Machine-learning estimates, not calculations

Formula	Symmetry	System	Theory	Result
cubic C	Fd-3m, cubic	Va_C-Cl_i complex	ML-estimated HSE	pairing energy (> 0 is attractive) for (Va_C–Cl_i)^0 formed from Va_C^- + Cl_i^+ 7.7 eV
tungstenite (WS2)	P6_3/mmc, hexagonal	B_W-Si_W complex	estimated HSE	pairing energy (> 0 is attractive) for neutral defects 0.56 eV
bixbyite In2O3	-	Ag_In-Ca_In complex	ML-estimated HSE	pairing energy (> 0 is attractive) for (Ag_In–Ca_In)^- formed from Ag_In^0 + Ca_In^- 0.4 eV
h-BN	-	Al_B-F_N complex	ML-estimated HSE	pairing energy (> 0 is attractive) for (Al_B–F_N)^+ formed from Al_B^0 + F_N^+ 2.04 eV
low quartz (SiO2)	-	Y_Si-N_i complex	estimated HSE	pairing energy (> 0 is attractive) for (Y_Si–N_i)^0 formed from Y_Si^- + N_i^+ 2.21 eV
β-Ga2O3	-	Zn_Ga-Cl_i complex	estimated HSE	pairing energy (> 0 is attractive) for (Zn_Ga–Cl_i)^+ formed from Zn_Ga^0 + Cl_i^+ 0.62 eV
orthorhombic HfO2	Pca2_1, orthorhombic	Sr_Hf-Li_i complex	surrogate HSE	pairing energy (> 0 is attractive) for (Sr_Hf–Li_i)^- formed from Sr_Hf^2- + Li_i^+ 0.57 eV
wurtzite AlN	P6_3mc, hexagonal	Be_Al-Li_i complex	estimated HSE	pairing energy (> 0 is attractive) for (Be_Al–Li_i)^0 formed from Be_Al^- + Li_i^+ 1.19 eV
wurtzite GaN	-	P_N-K_i complex	estimated HSE	pairing energy (> 0 is attractive) for (P_N–K_i)^+ formed from P_N^0 + K_i^+ 0.18 eV
monoclinic ordered Hf0.5Zr0.5O2	Pc, monoclinic	Mn_Hf-Li_i complex, alloy with ordered site occupancy	ML-predicted HSE	pairing energy (> 0 is attractive) for (Mn_Hf–Li_i)^- formed from Mn_Hf^2- + Li_i^+ 0.84 eV
beta-Si3N4	P6_3/m, hexagonal	Ti_Si-Ti_Si complex	ML-HSE	pairing energy (> 0 is attractive) for (Ti_Si–Ti_Si)^0 formed from Ti_Si^0 + Ti_Si^0 0.09 eV
Cu2O	Pn-3m	Cd on Cu's site next to Sc on Cu's site	ML-estimated HSE	pairing energy (> 0 is attractive) for (Cd_Cu–Sc_Cu)^0 formed from Cd_Cu^0 + Sc_Cu^0 0.5 eV
zinc-blende GaAs	-	Cu_i-Li_i complex	ML-predicted HSE	pairing energy (> 0 is attractive) for Fermi energy at mid-gap -0.14 eV
diamond-cubic Ge	-	B_Ge-F_i complex	ML-HSE	pairing energy (> 0 is attractive) for neutral defects 0.96 eV
argutite (GeO2)	-	Ga_Ge-Zn_Ge complex	ML-HSE	pairing energy (> 0 is attractive) for (Ga_Ge–Zn_Ge)^- formed from Ga_Ge^- + Zn_Ge^0 0.28 eV
tetragonal ZrSiO4	I4_1/amd, tetragonal	Li_Si-Sr_Zr complex	ML-HSE	pairing energy (> 0 is attractive) for Fermi energy at mid-gap -1.79 eV
Si-I	-	Co_i-H_i complex	ML-HSE	pairing energy (> 0 is attractive) for neutral defects 1.71 eV
cubic CaF2	-	As_Ca-Lu_Ca complex	ML-predicted HSE	pairing energy (> 0 is attractive) for (As_Ca–Lu_Ca)^2+ formed from As_Ca^+ + Lu_Ca^+ -0.12 eV
monoclinic InGaZnO4	P2/m, monoclinic	Ti_Zn-W_In complex, alloy with ordered site occupancy	ML-predicted HSE	pairing energy (> 0 is attractive) for (Ti_Zn–W_In)^3+ formed from Ti_Zn^2+ + W_In^+ -0.48 eV
2H-WSe2	-	Va_W-Li_i complex	ML-HSE	pairing energy (> 0 is attractive) for (Va_W–Li_i)^2- formed from Va_W^3- + Li_i^+ 1.69 eV
4H-SiC	-	Au_C-Fe_i complex	surrogate HSE	pairing energy (> 0 is attractive) for (Au_C–Fe_i)^+ formed from Au_C^0 + Fe_i^+ 1.36 eV
zinc-blende InP	F-43m	Sc on In's site next to interstitial Cr	ML-estimated HSE	pairing energy (> 0 is attractive) for (Sc_In–Cr_i)^2+ formed from Sc_In^0 + Cr_i^2+ 0.21 eV
zincite (ZnO)	-	Be_Zn-Zr_Zn complex	ML-estimated HSE	pairing energy (> 0 is attractive) for neutral defects 0.16 eV
monoclinic ZrO2	-	N_i-N_i complex	ML-HSE	pairing energy (> 0 is attractive) for (N_i–N_i)^2- formed from N_i^- + N_i^- 0.62 eV
periclase (MgO)	-	C_O-Va_Mg complex	estimated HSE	pairing energy (> 0 is attractive) for (C_O–Va_Mg)^4- formed from C_O^2- + Va_Mg^2- -1.42 eV
B3 AlAs	-	F_As-N_As complex	ML-estimated HSE	pairing energy (> 0 is attractive) for (F_As–N_As)^0 formed from F_As^0 + N_As^0 0.42 eV
α-Al2O3	-	As_Al-Te_O complex	ML-predicted HSE	pairing energy (> 0 is attractive) for (As_Al–Te_O)^5+ formed from As_Al^2+ + Te_O^3+ -1.15 eV
zinc-blende ZnS	-	Ca_Zn-Sr_Zn complex	surrogate HSE	pairing energy (> 0 is attractive) for Fermi energy at the conduction band edge -0.07 eV